Surrogate-model predictions

4H-SiC, W_{C}-Sb_{Si}; ML-HSE; binding energy (positive if they attract) (Sb_Si(+1) + W_C(0) → Sb_Si–W_C(+1)): 0.44 eV
cubic Y₂O₃ (space group Ia-3, No. 206), Hf_{Y}-As_{O}; ML-predicted HSE; binding energy (positive if they attract) (between neutral defects): 3.27 eV
HfZrO₄ (space group Pc, No. 7), W_{Hf}-Ta_{Hf}, alloy in an ordered configuration; ML-predicted HSE; binding energy (positive if they attract) (Ta_Hf(-2) + W_Hf(-3) → Ta_Hf–W_Hf(-5)): 0.05 eV
argutite (GeO₂), Cᵢ-Na_{Ge}; surrogate HSE; binding energy (positive if they attract) (Na_Ge(-3) + C_i(+1) → Na_Ge–C_i(-2)): 2.01 eV